Machine-learning estimates, not calculations

At the surrogate r2SCAN+rVV10 level, LiO(0001) (P6₃/mmc) with a Mg(101̄0) (P6₃/mmc) overlayer (remark: this method failed a lab check: work of separation) shows a work of separation of 10.52 J m-2.

At the surrogate r2SCAN+rVV10 level, Er(0001) (P6₃/mmc) with an YB₂(101̄1) (P6/mmm) overlayer shows a work of separation of 2.66 J m-2.

At the surrogate r2SCAN+rVV10 level, Al(001) on TiO2(001) (brookite structure) (remark: this method failed a lab check: a work of adhesion's change between two substrates) shows a work of separation of 1.32 J m-2.

According to surrogate r2SCAN+rVV10, Y₅Si₃(101̄0) (P6₃/mcm) with a Ti₂C(110) (Fd3̄m) overlayer has a work of separation of 3.59 J m-2.

At the surrogate r2SCAN+rVV10 level, YNiSb(100) (F4̄3m) with a Co(111) (Fm3̄m) overlayer (remark: this method failed a lab check: work of separation) shows a work of separation of 2.28 J m-2.

According to surrogate r2SCAN+rVV10, Fm-3m Ni(110) on I4/mmm Sr4As2O(001) (remark: this method failed a lab check: work of separation) has a work of separation of 1.7 J m-2.

At the surrogate r2SCAN+rVV10 level, LaAlO₃(101̄4) (R3̄c) with a PbSe(110) (Fm3̄m) overlayer shows a work of separation of 0.68 J m-2.

At the surrogate r2SCAN+rVV10 level, Fm-3m Pt(110) on F-43m GaAs(111)A (remark: this method failed a lab check: work of separation) shows a work of separation of 3.26 J m-2.

At the surrogate r2SCAN+rVV10 level, RbDyS₂(0001) (R3̄m) with an InS(010) (Pnnm) overlayer shows a work of separation of 0.35 J m-2.

According to surrogate r2SCAN+rVV10, In(101) on PtCoO₂(112̄0) (delafossite structure) (remark: this method has passed no lab check, and failed one on pairs that react) has a work of separation of 2.06 J m-2.

At the surrogate r2SCAN+rVV10 level, ZrS(001) (P4/nmm) with a Ta₂Te₃(201̄) (C2/m) overlayer shows a work of separation of 0.42 J m-2.

At the surrogate r2SCAN+rVV10 level, V₆Si₅(110) (Ibam) with a TaRu(101) (P4/mmm) overlayer shows a work of separation of 4.46 J m-2.